# Neural-network predictions for real and hypothetical materials (not simulated directly)

With ML-r2SCAN+rVV10, we obtain for ThBr3Cl in C2/m an electron effective mass m* of 7.1 m_0. Calculations on EuRbP4O12 in P21/c with ML-r2SCAN yield an ε_s of 6.8. Calculations on PbY3La3FrIO15 in P-1 with ML-r2SCAN yield an effective mass of holes of 5.0 m_0. With ML-r2SCAN with HSE06 band edges, we obtain for Cr on Sc's site in BaSc2Si3O10 in P21/m (in the growth that favours it most) (remark: further charges may be stable) a formation energy with the Fermi level at midgap of 0.52 eV. Calculations on Tl-doped Pt at 850 K with ML-r2SCAN yield a free energy of grain boundary segregation of -0.42 eV. With an ML model of a learned potential, we obtain for amorphous S32Se68 a specific mass of 3.43 g/cc. With ML-r2SCAN+rVV10 with HSE06 band edges, we obtain for orthorhombic ZnGeN2(010) on a hexagonal Ba4Ta2O9(10-10) substrate a VBO (ZnGeN2 relative to Ba4Ta2O9) of 0.26 eV. With ML-r2SCAN, we obtain for the (010) facet of copper iron oxide Cu3FeO6 in Cmmm a surface energy σ of 0.88 J/m2. Calculations on Bi2AsSe in P2/c with ML-PBEsol yield a formation energy from the elements of -0.09 eV per atom. With ML-r2SCAN, we obtain for Ni3Ta on amorphous HfSiO4 with 2 O/nm² between them (remark: a learned potential made the glass; this method failed a lab check) an effective work function of the metal on the dielectric of 4.64 eV. With ML-HSE06, we obtain for CuSiS2 in Pca21 a formation energy from the elements of -0.54 eV per atom. With ML-r2SCAN, we obtain for InAlSc3Lu3S12 in Pnnm an effective mass of holes of 1.34 m_0.